Machine-learning estimates, not calculations

crystal; symmetry; system; functional; remark; result
SiO2; P3221; substitutional F on the O sublattice diffusing with a O vacancy, q = +3, α-quartz; ML-predicted r2SCAN; -; hopping barrier for long-range diffusion 3.41 eV
ZrO2; P42/nmc; Ti migration by the interstitial mechanism, tetragonal, charge +4; ML-predicted r2SCAN; -; migration energy 2.15 eV
α-Al2O3; R-3c; Ti substituting for Al as a nearest neighbour of substitutional Sr on the Al site; estimated HSE06; -; energy lowering upon pairing, Sr_Al(-1) + Ti_Al(0) → Sr_Al–Ti_Al(-1) 0.17 eV
wurtzite ZnO; -; substitutional K on the Zn site adjacent to the Zn interstitial; surrogate HSE06; -; equilibrium binding energy at the conduction band's bottom 1.73 eV
Si-I; -; nearest-neighbor pair of a nickel interstitial and substitutional ruthenium on the silicon sublattice; ML-predicted HSE06; shallow levels aren't counted; E(+2/+1) − E_VBM 0.35 eV
4H-SiC; -; vacancy-mediated Co_C (V_C partner), q = -1; surrogate HSE06; -; migration energy 3.97 eV
YF3; -; Ta(i) in the +5 charge state, orthorhombic; surrogate r2SCAN; -; migration barrier 2.72 eV
baddeleyite-type HfO2; -; Cu_i defect as a nearest neighbour of F occupying one O site; ML-estimated HSE06; -; reaction energy gain for F_O(+1) + Cu_i(-1) → F_O–Cu_i(0) 0.63 eV
h-BN; -; Al_B-O_N complex; ML-estimated HSE06; -; binding energy (positive if they attract) (Al_B(-1) + O_N(0) → Al_B–O_N(-1)) 3.68 eV
zinc-blende GaSb; -; Mo_Ga-Cr_i pair; surrogate HSE06; -; binding energy of the pair in charge state 0 0.63 eV
rutile SnO2; -; one Cl atom in an interstitial position and one Hf atom in place of a host Sn atom on neighbouring sites; ML-estimated HSE06; -; binding energy (positive if they attract) (Hf_Sn(0) + Cl_i(+1) → Hf_Sn–Cl_i(+1)) 0.41 eV
LiTaO3; R3c; migration of interstitial cobalt, rhombohedral, charge +3; ML-HSE06; -; migration barrier 2.45 eV
anatase TiO2; -; Na_Ti-Nb_Ti complex; ML-HSE06; -; complex binding energy for total charge 0 0.18 eV
crystalline InGaZnO4, with Ga and Zn ordered in rows; -; Hf_In substitution next to O on the Ga site; surrogate HSE06; shallow levels aren't counted; transition level above valence band (+1/0) 2.17 eV
bixbyite In2O3; -; Mn_In-Zn_In pair; ML-HSE06; -; binding energy (positive if they attract) (Mn_In(+1) + Zn_In(0) → Mn_In–Zn_In(+1)) 0.76 eV
wurtzite GaN; -; Be_Ga-N_i pair; estimated HSE06; shallow levels aren't counted; ε(+2/+1) − E_V 0.87 eV